Crystal & Symmetry & Functional & Reflectance at a wavelength of 633 nm [%] \\
\hline
Ti$_{2}$VGaN & P4/mmm, #123 & ML-r²SCAN & 52.1 \\
VFeRhPt & Pmmm, #47 & ML-r²SCAN & 65.4 \\
AlMnGa$_{6}$ & R$\bar{3}$m, #166 & ML-r²SCAN & 65.7 \\
Hf2TiB2Ru14Rh15 & P3m1 & ML-r²SCAN & 70.7 \\